Learned estimates of DFT results for materials that may not exist:

compound; symmetry; case; theory; remark; result
Os (0001)/1L SnSe junction; -; -; ML-r²SCAN+rVV10 with HSE06 band edges; this method failed a lab check; electron barrier 0.7 eV
orthorhombic CuCo3(010) slab; No. 63; -; an ML model of the study of adsorption in HSE06+D4 (starting from r²SCAN's structures); -; adsorption energy of H by HSE06+D4 -0.5 eV
amorphous ZrO1.333N0.444; -; -; ML-r²SCAN+rVV10; a learned potential made the glass; density 5.6 g/cm³
monoclinic C14H14Cl2Zr; No. 15; -; ML-HSE06; -; predicted band gap 3.7 eV
orthorhombic Y3Sc6Ta5N8O6; No. 62; -; ML-r²SCAN; -; phonon-limited resistivity at 300 K 61 μΩ cm
orthorhombic NbCoTe4; No. 31; -; ML-r²SCAN+rVV10; -; formation energy -0.3 eV per atom
GeTe2; Pbcn; Ge vacancy, in the growth that favours it most; ML-r²SCAN with HSE06 band edges; further charges may be stable; formation energy with Fermi level in mid gap 0.9 eV
WCu/a-Al2O3; -; -; ML-r²SCAN; a learned potential made the glass; unrelaxed work of separation 1.4 J/m²
Cr10Ni4H6PdO18; P-31c; -; ML-r²SCAN+U; -; electron effective mass 10 electron masses
hexagonal Ba14U7W7N22; No. 189; -; ML-PBEsol; -; predicted band gap 0.0 eV
Ti2NbN3; Pnma; (010) surface; ML-r²SCAN; -; adsorption energy of OH by r2SCAN -1.4 eV
ZnxCd1−xTe (x = 0.0625)/CdTe heterojunction on CdSe0.8125Te0.1875(001); -; -; ML-HSE06+SOC; this method failed a lab check; hole barrier from the first layer into the second 0.0 eV
amorphous As20Ge32Te34S14; -; -; ML-r²SCAN+rVV10; a learned potential made the glass; formation energy 0.0 eV/atom
Ni3Ir/a-SiO2; -; -; ML-r²SCAN; "a learned potential made the glass; this method failed a lab check"; effective work function 4.4 eV
orthorhombic Ti8Fe9GePt4C6(010) slab; No. 44; -; ML-r²SCAN; -; surface energy 2.0 J/m²
trigonal TiTe2 (0001) on a rhombohedral RbNdO2 (10-14) substrate, lattice match 3; -; -; ML-r²SCAN+rVV10 with HSE06 band edges; "this method failed a lab check; 4f levels left out"; electron barrier 3.9 eV
tetragonal Co5Ga3(213) slab; No. 140; -; ML-r²SCAN; -; surface energy 1.7 J/m²
orthorhombic GaF3; No. 63; -; ML-HSE06; -; electronic permittivity 2.0
cubic TiPtGe (110)/zinc-blende ZnTe (100) junction, lattice match 2; -; -; ML-r²SCAN+rVV10 with HSE06 band edges; -; valence offset (film less substrate) 0.4 eV
NbC (001) (rock salt structure)–Cu (111) interface; -; -; ML-r²SCAN+rVV10; this method failed a lab check; work of separation 2.4 J/m²
tetragonal BaAu4Al4; No. 87; -; ML-r²SCAN; -; predicted band gap 0.0 eV
hexagonal Rh; No. 194; dilute W impurity; ML-r²SCAN; -; heat of solution from its element -1.1 eV
amorphous Zn46W21Sn19Fe14 oxide; -; -; ML-r²SCAN with HSE06's shift; "a learned potential made the glass; this method failed a lab check"; predicted Tauc gap 3.7 eV
cubic Pd; No. 225; dilute Pt impurity; ML-r²SCAN; -; heat of solution from its element -0.1 eV
orthorhombic Ti5NbFeAg; No. 70; -; ML-r²SCAN; -; shear modulus 45 GPa
K3(TeO3)I; P3; -; ML-r²SCAN; -; shear modulus 8 GPa
tetragonal ordered MgTe0.125Se0.25S0.625; No. 82; -; ML-r²SCAN; -; electronic permittivity by r2SCAN 4.1
cubic SrF2; No. 225; V_Sr; ML-r²SCAN with HSE06 band edges; further charges may be stable; transition level above valence band (+1/0) 1.2 eV
WSi2 on a 6H-SiC (000-1) substrate; -; -; ML-r²SCAN with HSE06 band edges; this method failed a lab check; electron barrier 1.3 eV
tetragonal CuAl2 (101) on a chalcopyrite AgInTe2 (110) substrate; -; -; ML-r²SCAN+rVV10 with HSE06 band edges; this method failed a lab check; electron barrier 0.0 eV
rhombohedral Y2CuGa3; No. 148; -; ML-PBEsol+SOC; -; phonon-limited resistivity at 300 K 43 μΩ cm
cubic Lu2Pd2O7; No. 227; O_i; ML-r²SCAN with HSE06 band edges; further charges may be stable; transition level above valence band (+1/0) 0.7 eV